Surrogate-model predictions

[ML-predicted r2SCAN+rVV10] P-3m1 Mg3Nb6O11(10-10) on R-3m KSmS2(0001): work of separation (WoS) = 0.5 J m-2
[ML-predicted r2SCAN+rVV10] P21/m HfSe3(001) with a Fd-3m LaRh2(111) overlayer (remark: this method failed a lab check: work of separation): work of separation (WoS) = 1.9 J m-2
[ML-predicted r2SCAN+rVV10] P63/mmc Hf2S(0001) on Pnma LaInO3(110) (remark: this method failed a lab check: work of separation): work of separation (WoS) = 3.7 J m-2
[ML-predicted r2SCAN+rVV10] R-3m RbHoS2(0001) with a Pmn21 WTe2(001) overlayer (remark: this method failed a lab check: work of separation): work of separation (WoS) = 0.2 J m-2
[ML-predicted r2SCAN+rVV10] Cmcm Sr2Ta2O7(010) with a Fd-3m LaPt2(110) overlayer (remark: this method failed a lab check: work of separation): work of separation (WoS) = 1.4 J m-2
[ML-predicted r2SCAN+rVV10] Pna21 BeSiN2(100) with a Pm-3m ScPd3(111) overlayer (remark: this method failed a lab check: work of separation): work of separation (WoS) = 3 J m-2
[ML-predicted r2SCAN+rVV10] Pnma BaSi2O5(100) with a P6/mmm MgB2(10-11) overlayer (remark: this method failed a lab check: work of separation): work of separation (WoS) = 0.4 J m-2
[ML-predicted r2SCAN+rVV10] I4/mmm TiH2(112) on Pbcn W2C(101): work of separation (WoS) = 3.8 J m-2
[ML-predicted r2SCAN+rVV10] P4132 Nb3Al2C(110) with a Pm-3m TbHg(110) overlayer: work of separation (WoS) = 2.8 J m-2
[ML-predicted r2SCAN+rVV10] R3m MoS2(0001) with an I4/mmm TaNi2(001) overlayer (remark: this method failed a lab check: work of separation): work of separation (WoS) = 1.6 J m-2
[ML-predicted r2SCAN+rVV10] Pbcn BiVO4(010) with a Fd-3m C(100) overlayer: work of separation (WoS) = 2 J m-2
[ML-predicted r2SCAN+rVV10] Pnnm CrB4(100) on I-42d CdSiAs2(101) (remark: this method failed a lab check: work of separation): work of separation (WoS) = 2.4 J m-2
[ML-predicted r2SCAN+rVV10] R-3m UO2F2(0001) with a Pa-3 PdAs2(111) overlayer (remark: this method failed a lab check: work of separation): work of separation (WoS) = 0.7 J m-2
[ML-predicted r2SCAN+rVV10] P21/m Bi2In4S9(001) with an I4/mmm MoSi2(110) overlayer (remark: this method failed a lab check: work of separation): work of separation (WoS) = 1.4 J m-2
[ML-predicted r2SCAN+rVV10] Pb(001)/Al-terminated Ti3AlC2(0001) interface (remark: this method has passed no lab check, and failed one on pairs that react): interfacial cleavage energy = 1.2 J m-2
[ML-predicted r2SCAN+rVV10] P63/mmc PtSn(10-10) on P-3m1 BaMg2Sb2(0001) (remark: this method failed a lab check: work of separation): work of separation (WoS) = 1.4 J m-2
[ML-predicted r2SCAN+rVV10] Fm-3m Pd(100) on R-3m Sb2Te3(0001) (remark: this method failed a lab check: work of separation): work of separation (WoS) = 1.8 J m-2
[ML-predicted r2SCAN+rVV10] C2/m BaBiO3(001) with a P63/mmc Ti2AlC(0001) overlayer (remark: this method failed a lab check: work of separation): work of separation (WoS) = 5.1 J m-2
[ML-predicted r2SCAN+rVV10] I4/m Ti4O5(100) on P4/mbm Mo3B2(110): work of separation (WoS) = 4 J m-2
[ML-predicted r2SCAN+rVV10] R-3c Ga2O3(10-11) with an I41/a SrWO4(001) overlayer: work of separation (WoS) = 1 J m-2
[ML-predicted r2SCAN+rVV10] F-43m ZnTe(110) with an Im-3m Nb(110) overlayer (remark: this method failed a lab check: work of separation): work of separation (WoS) = 1.9 J m-2
[ML-predicted r2SCAN+rVV10] Immm Nb3B4(001) with an Im-3m Nb(110) overlayer: work of separation (WoS) = 4.2 J m-2
[ML-predicted r2SCAN+rVV10] F-43m CuI(110) with a R-3m Ti8C5(01-12) overlayer (remark: this method failed a lab check: work of separation): work of separation (WoS) = 1.6 J m-2
[ML-predicted r2SCAN+rVV10] P213 RuSi(110) with a Pmc21 InGaN2(100) [wurtzite (11-20)] overlayer: work of separation (WoS) = 2.7 J m-2
[ML-predicted r2SCAN+rVV10] Pnma SrTa2O6(100) with a P-43m Cu3NbSe4(110) overlayer: work of separation (WoS) = 1 J m-2
[ML-predicted r2SCAN+rVV10] Fm-3m SnTe(111) with a P63/mmc BN(0001) overlayer: work of separation (WoS) = 0.2 J m-2
[ML-predicted r2SCAN+rVV10] R-3m B(10-11) with a P4/mmm PdHg(101) overlayer (remark: this method failed a lab check: work of separation): work of separation (WoS) = 2.5 J m-2
[ML-predicted r2SCAN+rVV10] Pnma LaInO3(001) with a P4/nmm LaOF(100) overlayer: work of separation (WoS) = 1.4 J m-2
[ML-predicted r2SCAN+rVV10] P6/mmm YGa2(10-11) on Pmmn Cu3Ge(001): work of separation (WoS) = 2.2 J m-2
[ML-predicted r2SCAN+rVV10] Pm-3n V3Sn(100) with a Pnma MoGe2(101) overlayer: work of separation (WoS) = 3.6 J m-2
[ML-predicted r2SCAN+rVV10] Fm-3m PbSe(110) with a Fm-3m Au(110) overlayer (remark: this method failed a lab check: work of separation): work of separation (WoS) = 1.2 J m-2
[ML-predicted r2SCAN+rVV10] F-43m ZnS(110) with a R-3m TlBiS2(10-11) overlayer: work of separation (WoS) = 0.4 J m-2